# Properties predicted by machine learning for possibly hypothetical materials

With ML-r2SCAN+rVV10, we obtain for C18H20CdN6O8 (P-1) an electron effective mass m* of 9.8 m₀.
With ML-DFT-r2SCAN, we obtain for MgIn2BOF5 (P1) an electron effective mass m* of 0.61 m₀.
Calculations on K2PO2N (Cmc21) with ML-DFT-r2SCAN yield an electron effective mass m* of 0.50 m₀.
With ML-DFT-r2SCAN, we obtain for perovskite-type AgTiO2F an electron effective mass m* of 0.90 m₀.
With ML-r2SCAN+U, we obtain for ZnMnZr2O6 (R3) an electron effective mass m* of 0.98 m₀.
Calculations on Cd6In8AsAuSe22 (P3) with ML-r2SCAN+rVV10 yield an electron effective mass m* of 0.36 m₀.
With ML-DFT-r2SCAN, we obtain for Ga2SiS (I-42d) an electron effective mass m* of 0.40 m₀.
Calculations on Ca3Ge9B36C (R3m) with ML-DFT-r2SCAN yield an electron effective mass m* of 0.48 m₀.
With ML-r2SCAN+rVV10, we obtain for LiBiUSe4 (Imma) an electron effective mass m* of 8.1 m₀.
Calculations on CsH2PO4 (P21) with ML-DFT-r2SCAN yield an electron effective mass m* of 0.48 m₀.
Calculations on Cs4SnCa3F12 (R-3m) with ML-DFT-r2SCAN yield an electron effective mass m* of 1.69 m₀.
With ML-DFT-r2SCAN, we obtain for La2SiO4 (P-1) an electron effective mass m* of 1.97 m₀.